These calculated values have been blurred a little, so none is exact

When Y on the Hf sublattice paired with the H interstitial at nearest-neighbour distance in monoclinic HfO2 is calculated with approximate HSE06, the transition level above valence band (0/-2) is 4.7 eV.
When In on Ga's site next to interstitial Li in β-Ga2O3 is calculated with approximate HSE06, the binding energy of the +1 complex is 0.14 eV.
When Nb on Zr's site next to interstitial H in monoclinic ZrO2 [P21/c] is calculated with approximate HSE06, the pair binding energy for a Fermi level at the host's own trapped hole's level is -0.04 eV.